Approximate values: calculated results with some random noise added.

If approximate HSE06 is used for the Ga–Hf complex (Ga_Si–Hf_Si) in alpha-quartz silica (remark: Ga_Si–Hf_Si(+1) has rearranged away from the named sites; Ga_Si–Hf_Si(0) has rearranged away from the named sites; the host may rearrange around Ga_Si–Hf_Si(+1)), the resulting charge-state transition level (+/0) under the CBM is about 8.1 eV.
Here the charge-state transition level (+/0) under the CBM for the O–Zn complex (O_N–Zn_Al) in wurtzite aluminum nitride is given by approximate HSE06 as 5.5 eV.
For N in an interstitial position in monoclinic hafnium oxide (remark: N_i can rearrange into a lower defect), we find the approximate HSE06 charge-state transition level (+/0) under the CBM to be 3.42 eV.
Approximate HSE06 puts the charge-state transition level (+/0) under the CBM for S on Si's site next to Te on Si's site in diamond cubic Si (Fd-3m) at 0.3 eV.
Within approximate HSE06, the charge-state transition level (2-/3-) under the CBM for the La–Ti complex (La_Zr–Ti_Hf) in ordered Hf0.5Zr0.5O2 (Pc, No. 7, ordered alloy phase) comes to 0.18 eV.
The approximate HSE06 prediction for the charge-state transition level (0/-) under the CBM of the Ge–H complex (Ge_Al–H_i) in corundum (alumina) is 2.5 eV.
The approximate HSE06 charge-state transition level (+/0) under the CBM for B on Al's site next to Ca on Al's site in wurtzite AlN (P63mc) is about 4.58 eV.
The approximate HSE06 number for the charge-state transition level (+/0) under the CBM of the Li–Si complex (Li_Ga–Si_Ga) in β-gallium oxide (C2/m, No. 12) is about 3.04 eV.
For Bi on Si's site next to Zn on Si's site in diamond cubic Si (Fd-3m), the charge-state transition level (0/-) under the CBM expected from approximate HSE06 is 0.2 eV.
Checked the approximate HSE06 charge-state transition level (2-/4-) under the CBM for the C–Ge complex (C_O–Ge_Zr) in m-zirconia (remark: some electrons of C_O–Ge_Zr(-4) may be the host's own) and got 0.51 eV.
For a system consisting of an oxygen divacancy (V_O–V_O) in rhombohedral lanthanum aluminate, the approximate HSE06 charge-state transition level (4+/2+) under the CBM is about 1.71 eV.
